Machine-learning estimates, not calculations

With surrogate HSE06 hybrid DFT, we obtain for a B–Li defect pair (B$_\text{Si}$–Li$_\text{i}$) in 4H-SiC [P6$_{3}$mc] a pairing energy for B$_\text{Si}$ (q = -1) + Li$_\text{i}$ (q = +1) → (B$_\text{Si}$-Li$_\text{i}$) (q = 0) (positive if bound) of 1.28 eV.
With ML-r2SCAN meta-GGA, we obtain for migration of the Mn interstitial in monoclinic HfO$_{2}$ [P2$_{1}$/c] (q=+1) a migration barrier of 2.91 eV.
With ML-estimated HSE06 hybrid DFT, we obtain for Be on In's site next to Nb on In's site in InGaZnO4 [P2/m] (an ordered alloy) a pairing energy for Be$_\text{In}$ (q = 0) + Nb$_\text{In}$ (q = +2) → (Be$_\text{In}$-Nb$_\text{In}$) (q = +2) (positive if bound) of 0.26 eV.
Calculations on a Si–Fe defect pair (Si$_\text{C}$–Fe$_\text{i}$) in cubic C [Fd-3m] with ML-HSE06 hybrid DFT (remark: shallow levels aren't counted) yield a (0/-) level relative to the valence band maximum of 4.51 eV.
With ML-estimated HSE06 hybrid DFT, we obtain for a S–Be defect pair (S$_\text{O}$–Be$_\text{i}$) in ZnO a pairing energy for S$_\text{O}$ (q = 0) + Be$_\text{i}$ (q = +2) → (S$_\text{O}$-Be$_\text{i}$) (q = +2) (positive if bound) of 0.01 eV.
Calculations on an Al–Nb defect pair (Al$_\text{Si}$–Nb$_\text{Si}$) in quartz (SiO$_{2}$) [P3$_{2}$21] with estimated HSE06 hybrid DFT yield a pairing energy for Al$_\text{Si}$ (q = 0) + Nb$_\text{Si}$ (q = +1) → (Al$_\text{Si}$-Nb$_\text{Si}$) (q = +1) (positive if bound) of 0.32 eV.
With surrogate HSE06 hybrid DFT, we obtain for Li on Si's site next to O on N's site in β-Si3N4 [P63/m] a pairing energy for Li$_\text{Si}$ (q = -3) + O$_\text{N}$ (q = +1) → (Li$_\text{Si}$-O$_\text{N}$) (q = -2) (positive if bound) of 3.49 eV.
Calculations on migration of the P interstitial in CdTe (q=+1) with ML-predicted r2SCAN meta-GGA yield a migration barrier of 0.62 eV.
Calculations on a Lu–K defect pair (Lu$_\text{In}$–K$_\text{i}$) in InP with estimated HSE06 hybrid DFT yield a pairing energy for Lu$_\text{In}$ (q = 0) + K$_\text{i}$ (q = +1) → (Lu$_\text{In}$-K$_\text{i}$) (q = +1) (positive if bound) of 0.06 eV.
Calculations on Zr-vacancy-assisted migration of Zr-site Hf in tetragonal ZrO$_{2}$ [P4$_{2}$/nmc] (q=-4) with ML-predicted r2SCAN meta-GGA yield a migration barrier of 3.12 eV.
With ML-estimated HSE06 hybrid DFT, we obtain for a magnesium–oxygen divacancy (Va$_\text{Mg}$–Va$_\text{O}$) in MgO (remark: shallow levels aren't counted) a (0/-) level relative to the valence band maximum of 3.79 eV.
With ML-HSE06 hybrid DFT, we obtain for a P–F defect pair (P$_\text{Al}$–F$_\text{i}$) in corundum (Al$_{2}$O$_{3}$) a pairing energy for P$_\text{Al}$ (q = 0) + F$_\text{i}$ (q = -1) → (P$_\text{Al}$-F$_\text{i}$) (q = -1) (positive if bound) of 0.7 eV.
Calculations on a C–La defect pair (C$_\text{O}$–La$_\text{Ga}$) in monoclinic Ga$_{2}$O$_{3}$ with ML-estimated HSE06 hybrid DFT yield a pairing energy for C$_\text{O}$ (q = +1) + La$_\text{Ga}$ (q = 0) → (C$_\text{O}$-La$_\text{Ga}$) (q = +1) (positive if bound) of 0.55 eV.
Calculations on a Mg–N defect pair (Mg$_\text{W}$–N$_\text{Se}$) in 2H-WSe$_{2}$ with ML-predicted HSE06 hybrid DFT yield a pairing energy for Fermi level at the conduction band minimum (positive if bound) of -0.83 eV.
Calculations on a Sb–C defect pair (Sb$_\text{Cu}$–C$_\text{i}$) in cuprite Cu$_{2}$O with ML-predicted HSE06 hybrid DFT yield a pairing energy for Sb$_\text{Cu}$ (q = +2) + C$_\text{i}$ (q = 0) → (Sb$_\text{Cu}$-C$_\text{i}$) (q = +2) (positive if bound) of 0.5 eV.
With ML-estimated HSE06 hybrid DFT, we obtain for a vacancy–Cr defect pair (Va$_\text{B}$–Cr$_\text{i}$) in hexagonal BN a pairing energy for Va$_\text{B}$ (q = -2) + Cr$_\text{i}$ (q = 0) → (Va$_\text{B}$-Cr$_\text{i}$) (q = -2) (positive if bound) of 5.51 eV.